Estimates for ideal, clean interfaces

According to ML-r2SCAN+rVV10, Ag(110) deposited on NaInS₂(101̄4) (remark: this method failed a lab check: work of separation) has a work per unit area to separate the interface into two free surfaces of 0.9 J/m^2.
According to ML-r2SCAN+rVV10, PtTe₂(0001) deposited on 4H SiC(0001)B (remark: this method failed a lab check: work of separation) has a work per unit area to separate the interface into two free surfaces of 0.86 J/m^2.
At the ML-r2SCAN+rVV10 level, Fdd2 Ag2O3(010) on F-43m ZnS(110) shows a work per unit area to separate the interface into two free surfaces of 2.22 J/m^2.
At the ML-r2SCAN+rVV10 level, a CuPd(110)/Ti-terminated PbTiO₃(100) (tetragonal perovskite type) stack (remark: this method failed a lab check: a work of adhesion's change between two substrates) shows a reversible work per unit area to separate the interface into two free surfaces of 1.35 J/m^2.
At the ML-r2SCAN+rVV10 level, HgF₂(111) deposited on PrAlO₃(0001) shows a work per unit area to separate the interface into two free surfaces of 2 J/m^2.
At the ML-r2SCAN+rVV10 level, NbAu₂(112̄0) deposited on CdP₂(100) (remark: this method failed a lab check: work of separation) shows a work per unit area to separate the interface into two free surfaces of 1.55 J/m^2.
At the ML-r2SCAN+rVV10 level, CsCl(100) deposited on Ca₂SnO₄(010) shows a work per unit area to separate the interface into two free surfaces of 0.65 J/m^2.
At the ML-r2SCAN+rVV10 level, Hf(101̄0) deposited on LiTl(110) shows a work per unit area to separate the interface into two free surfaces of 2.13 J/m^2.
At the ML-r2SCAN+rVV10 level, YPt₃(100) deposited on Fe₂B(001) shows a work per unit area to separate the interface into two free surfaces of 4.61 J/m^2.
At the ML-r2SCAN+rVV10 level, Nb₃B₂(111) deposited on PdGe(111) shows a work per unit area to separate the interface into two free surfaces of 3.75 J/m^2.
According to ML-r2SCAN+rVV10, P-6m2 WC(11-20) on Pnma LaCrO3(001) (remark: this method failed a lab check: work of separation) has a work per unit area to separate the interface into two free surfaces of 2.09 J/m^2.
According to ML-r2SCAN+rVV10, C2221 Y3TaO7(110) on R-3m Bi2Te2S(0001) has a work per unit area to separate the interface into two free surfaces of 0.37 J/m^2.